Q: What does ML-r²SCAN with spin–orbit coupling give for Rb2ZnTiS4 (Fddd)?
A: The spin splitting ΔE_VB is 0.0 meV.